Surrogate-model predictions

Q: What does surrogate r2SCAN+rVV10 give for Ag(001) on TaSi2(10−11) (C40 structure) (remark: this method has passed no lab check, and failed one on pairs that react)?
A: The work of separation W$_{sep}$ is 2.3 J/m^2.

Task: estimate the surrogate r2SCAN+rVV10 result for MoP(0001) deposited on NaYS$_2$(10$\bar{1}$4) (remark: this method failed a lab check: work of separation).
Answer: work of separation W$_{sep}$ 1.7 J/m^2

Task: estimate the surrogate r2SCAN+rVV10 result for Pt$_3$Si(10$\bar{1}$) deposited on Sr$_3$Ti$_2$O$_7$(001) (remark: this method failed a lab check: work of separation).
Answer: work of separation W$_{sep}$ 1.8 J/m^2

Q: What does surrogate r2SCAN+rVV10 give for YCo$_5$(0001) deposited on NbGe$_2$(0001)?
A: The work of separation W$_{sep}$ is 4.3 J/m^2.

Task: estimate the surrogate r2SCAN+rVV10 result for R-3c Ga2O3(0001) on P-4m2 InGaAs2(001) [zincblende (100)].
Answer: work of separation W$_{sep}$ 1.2 J/m^2

Task: estimate the surrogate r2SCAN+rVV10 result for hexagonal La(0001) deposited on MgPd(110).
Answer: work of separation W$_{sep}$ 2.2 J/m^2

Q: What does surrogate r2SCAN+rVV10 give for Mo$_3$Ge(110) deposited on CaO(100) (remark: this method failed a lab check: work of separation)?
A: The work of separation W$_{sep}$ is 1.8 J/m^2.

Task: estimate the surrogate r2SCAN+rVV10 result for Pb(100) deposited on TmTl(100).
Answer: work of separation W$_{sep}$ 1.9 J/m^2

Q: What does surrogate r2SCAN+rVV10 give for IrGe(101) deposited on Pt(110)?
A: The work of separation W$_{sep}$ is 3.7 J/m^2.

Q: What does surrogate r2SCAN+rVV10 give for NbSe$_2$(0001) deposited on InAs(110) (remark: this method failed a lab check: work of separation)?
A: The work of separation W$_{sep}$ is 0.4 J/m^2.

Q: What does surrogate r2SCAN+rVV10 give for P-3m1 Ba5Nb4O15(0001) on P-3m1 SnSe2(0001)?
A: The work of separation W$_{sep}$ is 0.3 J/m^2.

Q: What does surrogate r2SCAN+rVV10 give for I4/mcm Zr2Ni(211) on Pnma IrGe(101)?
A: The work of separation W$_{sep}$ is 4.2 J/m^2.

Q: What does surrogate r2SCAN+rVV10 give for ZrH$_2$(112) deposited on SiGe(110) (remark: this method failed a lab check: work of separation)?
A: The work of separation W$_{sep}$ is 2.3 J/m^2.

Task: estimate the surrogate r2SCAN+rVV10 result for P-3m1 Ag2F(10-10) on Fm-3m PbS(110) (remark: this method failed a lab check: work of separation).
Answer: work of separation W$_{sep}$ 0.9 J/m^2

Q: What does surrogate r2SCAN+rVV10 give for ε-GaSe(0001) deposited on ZrSiO$_4$(100)?
A: The work of separation W$_{sep}$ is 0.3 J/m^2.

Q: What does surrogate r2SCAN+rVV10 give for antifluorite-type Li$_2$O(110) covered by Sn(100) (remark: this method failed a lab check: a work of adhesion's change between two substrates)?
A: The work of separation W$_{sep}$ is 0.7 J/m^2.

Q: What does surrogate r2SCAN+rVV10 give for Pm-3m NbO(100) on Fm-3m PbSe(100) (remark: this method failed a lab check: work of separation)?
A: The work of separation W$_{sep}$ is 1.9 J/m^2.

Task: estimate the surrogate r2SCAN+rVV10 result for TiAl$_3$(101) deposited on Sr$_2$TiO$_4$(001) (remark: this method failed a lab check: work of separation).
Answer: work of separation W$_{sep}$ 1.1 J/m^2

Q: What does surrogate r2SCAN+rVV10 give for CoPt(001) deposited on W$_5$Si$_3$(100)?
A: The work of separation W$_{sep}$ is 3.8 J/m^2.

Task: estimate the surrogate r2SCAN+rVV10 result for Ca$_3$GeO(121) deposited on BeO(10$\bar{1}$0).
Answer: work of separation W$_{sep}$ 0.8 J/m^2

Task: estimate the surrogate r2SCAN+rVV10 result for I4/mcm CuAl2(101) on Pnma Co2Si(001).
Answer: work of separation W$_{sep}$ 3.8 J/m^2

Task: estimate the surrogate r2SCAN+rVV10 result for ThO$_2$(110) deposited on SrAl$_4$O$_7$(110).
Answer: work of separation W$_{sep}$ 2.2 J/m^2

Task: estimate the surrogate r2SCAN+rVV10 result for TiSi$_2$(001) (Cmcm) deposited on RbDyO$_2$(10$\bar{1}$1) (remark: this method failed a lab check: work of separation).
Answer: work of separation W$_{sep}$ 1.3 J/m^2

Task: estimate the surrogate r2SCAN+rVV10 result for Pm-3m TiRe(111) on P63/mmc Ti2GaN(10-10).
Answer: work of separation W$_{sep}$ 2.8 J/m^2

Task: estimate the surrogate r2SCAN+rVV10 result for Pm-3m LuMg(110) on Fm-3m MnS(100) (remark: this method failed a lab check: work of separation).
Answer: work of separation W$_{sep}$ 1.6 J/m^2

Q: What does surrogate r2SCAN+rVV10 give for Cu$_3$Au(111) deposited on tetragonal GeO$_2$(101) (remark: this method failed a lab check: work of separation)?
A: The work of separation W$_{sep}$ is 1.3 J/m^2.

Q: What does surrogate r2SCAN+rVV10 give for Fm-3m LaBi(100) on P42/mnm NiF2(100) (remark: this method failed a lab check: work of separation)?
A: The work of separation W$_{sep}$ is 0.9 J/m^2.

Task: estimate the surrogate r2SCAN+rVV10 result for NbSb$_2$(10$\bar{1}$) deposited on A15 W(111).
Answer: work of separation W$_{sep}$ 3.1 J/m^2

Q: What does surrogate r2SCAN+rVV10 give for R-3m B13C2(01-15) on I41/amd Sn(101)?
A: The work of separation W$_{sep}$ is 1.8 J/m^2.

Q: What does surrogate r2SCAN+rVV10 give for Fd-3m Y2Ti2O7(110) on F-43m BeS(110)?
A: The work of separation W$_{sep}$ is 1 J/m^2.

Q: What does surrogate r2SCAN+rVV10 give for Fm-3m Co2FeAl(100) on C2/m Ni3Sn4(100)?
A: The work of separation W$_{sep}$ is 3.6 J/m^2.

Task: estimate the surrogate r2SCAN+rVV10 result for molybdenum disilicide-type WSi$_2$(001) covered by Pb(001) (remark: this method has passed no lab check, and failed one on pairs that react).
Answer: work of separation W$_{sep}$ 1.5 J/m^2